Estimated by a model fitted to DFT

surrogate r2SCAN+rVV10 predicts that Pnma HfSi(001) on P63mc ZnO(11-20) (remark: this method failed a lab check: work of separation) has a work of separation of 1.8 J/m².
surrogate r2SCAN+rVV10 gives a TiAl3(001)/Cu3Al(001) junction a work of separation of 3.13 J/m².
surrogate r2SCAN+rVV10 gives a NbIr(110)/TiH2(112) junction a work of separation of 3.34 J/m².
surrogate r2SCAN+rVV10 predicts that I41/amd YSi2(001) on I4/mmm TiAl3(001) has a work of separation of 3.93 J/m².
surrogate r2SCAN+rVV10 gives P63/mcm Zr5Al3C(10-11) on Pmmn TaNi3(010) a work of separation of 4.81 J/m².
surrogate r2SCAN+rVV10 predicts that a Ba3SnO(100)/PdHg(111) junction has a work of separation of 2.12 J/m².
surrogate r2SCAN+rVV10 gives a NbAs(001)/BaI2(101) junction (remark: this method failed a lab check: work of separation) a work of separation of 0.93 J/m².
surrogate r2SCAN+rVV10 predicts that Pm-3n Mo3Ga(100) on R-3m GaGeTe(0001) (remark: this method failed a lab check: work of separation) has a work of separation of 1.73 J/m².
surrogate r2SCAN+rVV10 predicts that Fm-3m Rh(110) on R-3m KErS2(0001) (remark: this method failed a lab check: work of separation) has a work of separation of 0.65 J/m².
surrogate r2SCAN+rVV10 predicts that P63/mmc Hf(10-11) on F-43m AlAs(100) (remark: this method failed a lab check: work of separation) has a work of separation of 2.78 J/m².
surrogate r2SCAN+rVV10 predicts that an YZn(110)/V3Sn(100) junction has a work of separation of 2.79 J/m².
surrogate r2SCAN+rVV10 predicts that R-3m PtCoO2(0001) on I41/amd Sn(100) has a work of separation of 4.18 J/m².
surrogate r2SCAN+rVV10 gives a ZnCN2(110)/NdCuS2(001) junction a work of separation of 0.67 J/m².
surrogate r2SCAN+rVV10 gives Pm-3m HoTl(111) on P63/mmc Pt2B(0001) a work of separation of 3.3 J/m².
surrogate r2SCAN+rVV10 gives a Ti4O5(100)/In(101) junction a work of separation of 1.51 J/m².
surrogate r2SCAN+rVV10 gives Li(110) on an YSi(111) (CrB type) substrate (remark: this method has passed no lab check, and failed one on pairs that react) a work of separation of 1.37 J/m².